Estimated by a model fitted to DFT

AlB2-type YSi2 (10-10)/AlB2 (10-11) interface by estimated r2SCAN+rVV10 → work of separation 1.8 J/m²
δ-NbN (100)/Pd (111) interface by estimated r2SCAN+rVV10 → work of separation 3.3 J/m²
MnPt (110)/YIr2 (110) interface by estimated r2SCAN+rVV10 → work of separation 3.9 J/m²
CuAu(101) on ZrSiO4(100) (zircon structure) by estimated r2SCAN+rVV10 (remark: this method failed a lab check: a work of adhesion's change between two substrates) → work of separation 0.7 J/m²